Surrogate-model predictions

According to surrogate r2SCAN+rVV10, a film of TiSe2(0001) on Ba2BiSbO6(01-12) (remark: this method failed a lab check: work of separation) has a work of separation of 0.4 J/m².
According to surrogate r2SCAN+rVV10, P-6m2 LiPd(0001) on Cmcm Pd3Te2(010) has a work of separation of 2.3 J/m².
At the surrogate r2SCAN+rVV10 level, a film of Pt(111) on LuPd(100) shows a work of separation of 5.3 J/m².
At the surrogate r2SCAN+rVV10 level, a film of LaTe(100) on InSb(110) (remark: this method failed a lab check: work of separation) shows a work of separation of 0.9 J/m².